Calculated results with some random noise added

{"compound": "cubic diamond (C)", "system": "As_C-N_C associate", "method": "approximate HSE", "binding energy (positive if they attract) (As_C(+1) + N_C(+1) → As_C–N_C(+2)) [eV]": -0.46}
{"compound": "zinc-blende SiGe", "space_group": "F-43m", "system": "Ga on Si's site next to interstitial H, an ordered alloy", "method": "approximate HSE", "binding energy (positive if they attract) (between neutral defects) [eV]": 1.64}